Predictions of a model fitted to DFT for known or invented materials (not simulated directly):

When Bi(0001) on Li-ended LiAlO2(101) (γ-LiAlO2 structure) is calculated with ML-r²SCAN+rVV10 (remark: this method failed a lab check), the work of adhesion (capped at twice the metal surface energy) is 0.279 J m⁻².